ML-r2SCAN+rVV10 gives Fm-3m HoTe(100) on Pnma Sr3SiO(100) (remark: this method failed a lab check) a W_sep of 0.66 J/m^2.
ML-r2SCAN+rVV10 gives Ti₃Ge(101) on Al₄C₃(0001), fit 2 (remark: this method failed a lab check) a W_sep of 1.99 J/m^2.
ML-r2SCAN+rVV10 gives Au₂O₃(100) on CuAlTe₂(110), fit 2 (remark: this method failed a lab check) a W_sep of 2.46 J/m^2.
ML-r2SCAN+rVV10 gives Im-3m V(100) on P4/nmm TaMoN(001) (remark: this method failed a lab check) a W_sep of 4.75 J/m^2.